ML-r2SCAN meta-GGA gives amorphous Co41B22Ni28Si9 (remark: a learned potential made the glass) a formation energy per atom of -0.1 eV atom⁻¹.
ML-r2SCAN+rVV10 gives amorphous Si₀.₇Ca₀.₂₂B₀.₀₈O₀.₅₅₁N₀.₇₉₃ (remark: a learned potential made the glass) a formation energy per atom of -1.9 eV atom⁻¹.
ML-r2SCAN+rVV10 predicts that amorphous Ag₄₈As₂₀Se₃₂ (remark: a learned potential made the glass) has a formation energy per atom of 0.0 eV atom⁻¹.
ML-r2SCAN+rVV10 gives amorphous 71ZnO·16HfO₂·10ZrO₂·3SiO₂ (remark: a learned potential made the glass) a formation energy per atom of -2.3 eV atom⁻¹.